Surrogate-model predictions

Formula	Functional	Work of separation W_sep [J/m2]
K₂PtCl₆(100) with a Rb₂PtCl₆(100) overlayer	estimated r2SCAN+rVV10	0.2
Ir₃Si₄(100) with a SrAg₅(101̄0) overlayer	estimated r2SCAN+rVV10	2.1
HfTe₃(001) with a Mo₃Ga(110) overlayer	estimated r2SCAN+rVV10	2.3
P4/nmm AcOCl(001) on F-43m GaSb(100)	estimated r2SCAN+rVV10	0.5